Predictions of a model fitted to DFT (not calculations)

Q: What does ML-HSE06 give for CoV2O6 in P2_1/c?
A: The predicted energy gap is 2.46 eV.

Task: estimate the ML-HSE06 result for NaIn3H3C3NO4 in P1.
Answer: predicted energy gap 2.67 eV

Q: What does ML-HSE06 give for NaAlSeO in I212121?
A: The predicted energy gap is 3.98 eV.

Task: estimate the ML-HSE06 result for HfSnH in P-6m2.
Answer: predicted energy gap 0.00 eV

Task: estimate the ML-HSE06 result for K4Zn3Mo7O26 in Pc.
Answer: predicted energy gap 5.12 eV

Q: What does ML-HSE06 give for ZnAu2SnS4 in I-42m?
A: The predicted energy gap is 0.35 eV.

Task: estimate the ML-HSE06 with spin-orbit coupling result for Ba10Li2B5As3N16 in P2_1/c.
Answer: predicted energy gap 2.37 eV

Q: What does ML-DD-r2SCANH with spin-orbit coupling give for K2Rb2Si3Ag3P4 in P21/c?
A: The predicted energy gap is 1.58 eV.